Predictions of a model fitted to DFT for real and hypothetical materials

ML-r2SCAN+rVV10 with HSE06 band edges gives N on O's site in SbOF (Pnma) (remark: further charges may be stable) a (0/-1) CTL above the VBM of 0.90 eV.

ML-HSE06 hybrid DFT gives V$_{Zn}$ in AgZn$_{2}$AlO$_{4}$ (I$\bar{4}$2m) (remark: further charges may be stable) a (0/-1) CTL above the VBM of 0.83 eV.

ML-r2SCAN+rVV10 with HSE06 band edges gives Hf on W's site in WSeS (P-3m1) (remark: further charges may be stable) a (0/-1) CTL above the VBM of 0.16 eV.

ML-r2SCAN+rVV10 with HSE06 band edges gives Pb on Bi's site in Sm3Au3Bi4 (I-43d) (remark: further charges may be stable; 4f levels left out) a (0/-1) CTL above the VBM of 0.00 eV.